amorphous Lu0.6Al0.4O1.5 on 4H-SiC by ML-r2SCAN with hybrid band edges (remark: a learned potential made the glass; this method failed a lab check) => electron barrier 0.56 eV